# Predictions of a model fitted to DFT for materials that may not exist

ML-r2SCAN run on amorphous Y14.9Sc9.6Ge8.4Al5.4O61.7 (remark: a learned potential made the glass) finished: predicted gap with tail states = 4.08 eV
ML-r²SCAN+D3 run on amorphous GeAsS (atomic ratio Ge:As:S = 8:16:76) (remark: a learned potential made the glass) finished: predicted gap without tail states = 2.30 eV
ML-HSE06 run on amorphous Ge–Al–O–N (22.2 at.% Ge, 16.1 at.% Al, 48.1 at.% O and 13.6 at.% N) (remark: a learned potential made the glass) finished: predicted gap with tail states = 3.84 eV
ML-r2SCAN run on amorphous Al18.1Ta13.3Si2.7O65.9 (remark: a learned potential made the glass) finished: predicted gap with tail states = 3.82 eV
ML-HSE06 run on amorphous Si80Mg14Sr6 oxynitride with 7% N (remark: a learned potential made the glass) finished: predicted gap with tail states = 4.97 eV
ML-r2SCAN run on amorphous Y20.9La11.2Si6.6O61.3 (remark: a learned potential made the glass) finished: predicted gap with tail states = 4.17 eV
ML-r2SCAN run on amorphous Al53As47 oxide (remark: a learned potential made the glass) finished: predicted gap with tail states = 3.62 eV
ML-HSE06 run on amorphous Si–Ta–Sc–O–N (30.2 at.% Si, 2 at.% Ta, 1.7 at.% Sc, 62.1 at.% O and 4 at.% N) (remark: a learned potential made the glass) finished: predicted gap with tail states = 4.78 eV